ML-r2SCAN with HSE06 band edges gives scandium incorporated on the beryllium sublattice in BeCN2 (I-4m2) (remark: further charges may be stable) an ε(0/+) − E_v of 2.97 eV.
ML-HSE gives gold incorporated on the carbon sublattice in Al4CO4 (aluminium tetraoxycarbide) (Cmc21) (remark: further charges may be stable) an ε(0/+) − E_v of 2.94 eV.
ML-HSE predicts that antisite selenium on the phosphorus sublattice in Li3PSe4 (lithium tetraselenophosphate) (Pmn21) (remark: further charges may be stable) has an ε(0/+) − E_v of 1.21 eV.
ML-r2SCAN with HSE06 band edges gives F vacancy in Ba3Sc2Ru2Xe5F32 (P-1) (remark: further charges may be stable) an ε(0/+) − E_v of 1.56 eV.
ML-DD-RSH-CAM predicts that Ba on Na's site in Na2LiInAs2 (Cmce) (remark: further charges may be stable) has an ε(0/+) − E_v of 1.43 eV.
ML-DD-RSH-CAM gives Mg on Hf's site in SrHfO3 (Pnma) (remark: further charges may be stable) an ε(0/+) − E_v of 1.77 eV.
ML-r²SCAN gives yttrium incorporated on the aluminum sublattice in Al2O3 (aluminum(III) oxide) (R-3c) (remark: further charges may be stable) an ε(0/+) − E_v of 0.85 eV.
ML-HSE gives nitrogen incorporated on the oxygen sublattice in NiWSeO5F2 (P21/c) (remark: further charges may be stable) an ε(0/+) − E_v of 1.28 eV.
ML-HSE gives nickel incorporated on the indium sublattice in In(CO3)(OH) (P-1) (remark: further charges may be stable) an ε(0/+) − E_v of 0.44 eV.
ML-DD-RSH-CAM predicts that fluorine incorporated on the oxygen sublattice in BaTi2O5 (BT2) (Pnma) (remark: further charges may be stable) has an ε(0/+) − E_v of 4.61 eV.
ML-HSE gives chlorine incorporated on the oxygen sublattice in In6TeO12 (R-3) (remark: further charges may be stable) an ε(0/+) − E_v of 2.91 eV.
ML-DD-RSH-CAM gives Ca on La's site in SrLaSbTe (R3m) (remark: further charges may be stable) an ε(0/+) − E_v of 0.01 eV.
ML-HSE gives vanadium incorporated on the gallium sublattice in BaGaAlS4 (barium gallium aluminum sulfide) (P4/nbm) (remark: further charges may be stable) an ε(0/+) − E_v of 1.04 eV.
ML-DD-RSH-CAM predicts that an oxygen monovacancy in SrWO4 (strontium tungsten oxide) (P4/nbm) (remark: further charges may be stable) has an ε(0/+) − E_v of 4.64 eV.
ML-HSE gives a germanium monovacancy in SrGeSeO6 (I41md) (remark: further charges may be stable) an ε(0/+) − E_v of 1.25 eV.
ML-r2SCAN with HSE06 band edges predicts that interstitial Y in Ba3YMo2O9 (Cm) (remark: further charges may be stable) has an ε(0/+) − E_v of 1.52 eV.